Estimates for ideal, clean interfaces

Within ML-estimated r2SCAN+rVV10, NbB(001) on top of TbMg(110) is found to have a work of separation (WoS) of 2.92 J/m2.
Within ML-estimated r2SCAN+rVV10, ZrS₂(0001) on top of SnS₂(0001) is found to have a work of separation (WoS) of 0.26 J/m2.
Pt₃Si(110) on top of Rh(100) was studied in ML-estimated r2SCAN+rVV10, where its work of separation (WoS) equals 4.22 J/m2.
P63/mmc Tc(10-11) on P-31c Ti6O(0001) was studied in ML-estimated r2SCAN+rVV10, where its work of separation (WoS) equals 5.76 J/m2.